Output of a DFT surrogate for known or invented materials (not first-principles results).

compound & space group & case & functional & formation energy E$_{f}$ [eV] \\
\hline
orthorhombic silver palladium niobium oxide (AgPdNbO$_{4}$) & Imm2 & neutral vacant O site, O-rich & ML-DFT-r2SCAN & 2.78 \\
monoclinic SrGe$_{2}$O$_{5}$ & C2/c & neutral vacant O site, O-rich & ML-DFT-r2SCAN & 3.83 \\
Ta4SnC2 & Cmcm & neutral C vacancy, C-rich & ML-DFT-r2SCAN & 1.70 \\
triclinic copper uranium fluoride (CuUF$_{6}$) & P-1 & neutral vacant Cu site, Cu-rich & ML-r2SCAN+U & 1.54 \\
cubic zirconium tungsten nitride (Zr$_{3}$W$_{3}$N) & Fd-3m & neutral vacant W site, W-rich & ML-DFT-r2SCAN & 2.75 \\
Nb2Fe3Pd3 & P63/mmc & neutral Fe vacancy, Fe-rich & ML-DFT-r2SCAN & 1.36 \\
Ba2PdGa3Al4 & P-4m2 & neutral Al vacancy, Al-rich & ML-DFT-r2SCAN & 0.96 \\
gamma′-Ni$_{3}$Ga & - & neutral vacant Ni site, Ni-rich & ML-DFT-r2SCAN & 1.43 \\
rhombohedral La$_{8}$As$_{3}$NS$_{3}$ & R-3m & neutral vacant N site, N-rich & ML-DFT-r2SCAN & 3.84 \\
ZrAg2 & I4/mmm & neutral Zr vacancy, Zr-rich & ML-DFT-r2SCAN & 1.80 \\
Y4Al2N & I4/mmm & neutral N vacancy, N-rich & ML-DFT-r2SCAN & 3.80 \\
C9H10O4 & P1 & neutral H vacancy, H-rich & ML-r2SCAN+rVV10 & 1.68 \\
hexagonal calcium gallium aluminum selenide (Ca$_{6}$Ga$_{2}$Al$_{2}$Se$_{5}$) & P6$_{3}$/mmc & neutral vacant Se site, Se-rich & ML-r2SCAN+rVV10 & 5.11 \\
tetragonal Ca$_{3}$BN$_{3}$ & P4/mmm & neutral vacant Ca site, Ca-rich & ML-DFT-r2SCAN & 3.34 \\
ZrNb2Ga2 & P4/mbm & neutral Zr vacancy, Zr-rich & ML-DFT-r2SCAN & 3.84 \\
cubic zinc molybdenum oxide (Zn$_{3}$MoO$_{6}$) & Pa-3 & neutral vacant Zn site, Zn-rich & ML-DFT-r2SCAN & 5.29 \\
monoclinic La$_{6}$SbTe$_{2}$S$_{3}$ & C2/m & neutral vacant Sb site, Sb-rich & ML-r2SCAN+rVV10 & 3.95 \\
monoclinic cesium barium selenide (Cs$_{2}$Ba$_{2}$Se$_{3}$) & C2/c & neutral vacant Se site, Se-rich & ML-r2SCAN+rVV10 & 4.69 \\
PtAl2Se3 & R3m & neutral Se vacancy, Se-rich & ML-r2SCAN+rVV10 & 2.57 \\
Sr2CaAlWN5 & C2221 & neutral N vacancy, N-rich & ML-DFT-r2SCAN & 3.38 \\
cubic copper chromium titanium sulfide (CuCrTiS$_{4}$) & F-43m & neutral vacant S site, S-rich & ML-DFT-r2SCAN & 2.54 \\
SrTiO3 & Amm2 & neutral O vacancy, O-rich & ML-DFT-r2SCAN & 5.34 \\
hexagonal Nb$_{2}$GeB & P6$_{3}$/mmc & neutral vacant B site, B-rich & ML-DFT-r2SCAN & 2.27 \\
hexagonal molybdenum gallium nitride (Mo$_{2}$GaN) & P6$_{3}$/mmc & neutral vacant Mo site, Mo-rich & ML-DFT-r2SCAN & -0.03 \\
tetragonal La-Au-Ga compound LaAu$_{3}$Ga$_{4}$ & P4/mmm & neutral vacant Ga site, Ga-rich & ML-DFT-r2SCAN & 0.91 \\
orthorhombic niobium lanthanum carbide (Nb$_{3}$LaC) & Cmcm & neutral vacant C site, C-rich & ML-DFT-r2SCAN & 2.40 \\
Li & R-3m & neutral Li vacancy, Li-rich & ML-DFT-r2SCAN & 0.64 \\
TcBi$_{2}$Cu$_{2}$Cs$_{5}$Se$_{10}$ & #15 & neutral Cu monovacancy, μ_Cu at the Cu-rich limit & ML-r2SCAN+rVV10 & 1.06 \\
monoclinic Eu$_{3}$Y$_{2}$Cu$_{2}$RuO$_{10}$ & C2/m & neutral vacant Y site, Y-rich & ML-DFT-r2SCAN & 8.80 \\
orthorhombic strontium zinc oxide (SrZnO$_{2}$) & Pnma & neutral vacant O site, O-rich & ML-DFT-r2SCAN & 4.72 \\
orthorhombic Ba-Ga-Sn compound Ba$_{6}$Ga$_{2}$Sn & Immm & neutral vacant Ga site, Ga-rich & ML-DFT-r2SCAN & 0.91 \\
orthorhombic Ta-Ru-Sn compound TaRu$_{2}$Sn$_{2}$ & Pmmn & neutral vacant Ta site, Ta-rich & ML-DFT-r2SCAN & 2.05 \\